ML-DD-RSH-CAM gives an interstitial H atom (Hᵢ) in MoIn₂O₆ (P4₂/mnm) (remark: further charges may be stable) a (1+/0) donor level above the valence band of 2.6 eV.